Estimates from a network trained on simulations for known or invented materials (not simulated directly).

With ML-r2SCAN+rVV10, we obtain for Ni2Zr4Er5Te2 (No. 166) a resistivity times mean free path along worst axis of 63 ×10⁻¹⁶ Ω m².